Properties predicted by machine learning for known or invented materials (not first-principles results)

At the ML-r2SCAN+rVV10 with HSE06 band edges level, an I4/mmm lead tetrafluoride (001)/F-43m aluminum arsenide (100) stack shows an E_c(PbF₄) - E_c(AlAs) of -1.3 eV.

According to ML-r2SCAN+rVV10 with HSE06 band edges, a Fm-3m barium selenide (100)/Ia-3 magnesium phosphide (110) stack has an E_c(BaSe) - E_c(Mg₃P₂) of -0.1 eV.

According to ML-r2SCAN+rVV10 with HSE06 band edges, Fm-3m PbS(110) on R-3m Ge4As2Te7(0001) has an E_c(PbS) - E_c(Ge₄As₂Te₇) of 0.2 eV.

According to ML-r2SCAN+rVV10 with HSE06 band edges, an Ibam silicon disulfide (010)/R3m barium titanate (11-20) stack has an E_c(SiS₂) - E_c(BaTiO₃) of 0.1 eV.